Properties predicted by machine learning for real and hypothetical materials (not calculations).

crystal & theory & valence-band edge of WS2 above that of LaRhO3 [eV] \\
\hline
WS2(0001) on a LaRhO3(100) substrate & ML-r2SCAN+rVV10 with HSE06 band edges & 0.15 \\